Calculated results with some random noise added

At the approximate HSE06 level, a single Ti atom replacing Hf and one Sr atom in place of a host Hf atom side by side in monoclinic HfO2 [P21/c] shows a binding energy (positive if they attract) (Sr_Hf(-2) + Ti_Hf(0) → Sr_Hf–Ti_Hf(-2)) of -0.11 eV.

At the approximate HSE06 level, a single S atom replacing N with substitutional Ge on the Al site as its nearest neighbour in wurtzite AlN shows a depth of the 0/-1 level below the CBM of 0.49 eV.

According to approximate HSE06, the Si monovacancy immediately neighbouring an extra O atom between lattice sites in 4H-SiC [P63mc] (remark: v_Si–O_i(0) can rearrange into a lower defect; v_Si–O_i can rearrange into a lower defect) has a 0/-1 ionization level above the VBM of 2.11 eV.

According to approximate HSE06, the nearest-neighbour configuration of the O vacancy and substitutional Hf on the In site in crystalline InGaZnO4, with Ga and Zn ordered in rows has a binding energy of the neutral pair of -0.38 eV.

At the approximate HSE06 level, the Sn_Zn substitutional defect adjacent to one Sn atom in place of a host Zn atom in wurtzite ZnO [P63mc] (remark: Sn_Zn–Sn_Zn(+4) may not be converged) shows an energy lowering upon pairing, Sn_Zn(+2) + Sn_Zn(+2) → Sn_Zn–Sn_Zn(+4) of -1.66 eV.

At the approximate HSE06 level, the O interstitial adjacent to interstitial H in HfZrO4 [Pc] (an ordered alloy) shows a binding energy evaluated at the conduction band's bottom of 0.43 eV.

At the approximate HSE06 level, one K atom in an interstitial position and a single Ga atom replacing Si on neighbouring sites in α-quartz SiO2 [P3221] shows a binding energy with pair and constituents neutral of 7.08 eV.

At the approximate HSE06 level, Hf in place of one Ge atom paired with a N_O substitution in alpha-quartz GeO2 [P3121] shows a binding energy (positive if they attract) (Hf_Ge(0) + N_O(-1) → Hf_Ge–N_O(-1)) of -1.53 eV.

According to approximate HSE06, a complex of substitutional Be on the In sublattice and P replacing an In atom in zinc-blende InP has a +1/0 ionization level above the VBM of 1.33 eV.

According to approximate HSE06, substitutional Se on the Si site immediately neighbouring the Sb_Si substitutional defect in diamond cubic Si [Fd-3m] has a binding energy (positive if they attract) (between neutral defects) of 0.82 eV.

At the approximate HSE06 level, a nearest-neighbor pair of Li in place of one Ga atom and Hf in place of one Ga atom in beta-Ga2O3 shows a binding energy (positive if they attract) (Hf_Ga(+1) + Li_Ga(-1) → Hf_Ga–Li_Ga(0)) of 0.35 eV.

According to approximate HSE06, fluorine in place of one oxygen atom next to hafnium on the aluminum site in α-Al2O3 [R-3c] has a +2/+1 thermodynamic level (from VBM) of 5.93 eV.